Within ML-r2SCAN+rVV10, the Cu2MgZrSe4(103) surface (space group I-42m, #121) is found to have a surface energy γ of 0.57 J m-2.